# Values estimated by a neural network for possibly hypothetical materials (not simulated directly)

Compound; Space group; Method; Remark; Result
Ru2P/Ge(111) Schottky contact; -; ML-r2SCAN with HSE06 band edges; this method failed a lab check; Schottky barrier Φp 0.07 eV
Y8PTe4Se3; R-3m; ML-r2SCAN+rVV10; -; C13 55 GPa
Sr3Y2N4; P-421m; ML-r2SCAN; -; intensity of the strongest IR band 2673 km/mol
Mg24Co4Cu2AgSn2; P-1; ML-r2SCAN; -; C11 96 GPa